# Properties predicted by machine learning for known or invented materials (not calculations)

With ML-r2SCAN, we obtain for largely disordered BeHf/ZrO₂ (remark: a learned potential made the glass) an unrelaxed work of adhesion of 4.60 J/m^2.

Calculations on a two-layer Mn(OH)₂ slab with ML-r²SCAN+rVV10 (remark: this method failed a lab check) yield a work of adhesion of 0.568 J/m^2.

Calculations on CaSr3Rh8 (R3m) with ML-r2SCAN yield a shear modulus G of 45.9 GPa.

With ML-r²SCANh, we obtain for orthorhombic Au₂BaGeS₄ (I222, #23) a predicted band gap of 1.75 eV.

With ML-r2SCAN, we obtain for glassy (SiO₂)₀.₇₄₂(P₂O₅)₀.₁₈₉(K₂O)₀.₀₆₉ (remark: a learned potential made the glass) a static relative permittivity εr of 4.61.

Calculations on the interchange of one V atom and one Sr atom in monoclinic SrV₂O₆ (strontium metavanadate) (P2₁/c, #14) (charge: 0) with ML-r2SCAN yield a swap energy ΔE_swap for two nearby atoms of 4.30 eV.

Calculations on a neutral Sr vacancy in SrEuO2 (R-3m) (Sr-rich) with ML-r2SCAN yield an E_form of 1.93 eV.

With ML-r²SCAN with HSE06 band edges, we obtain for the TaIr/InGaP₂(110) contact (remark: this method failed a lab check) an n-SBH of 0.72 eV.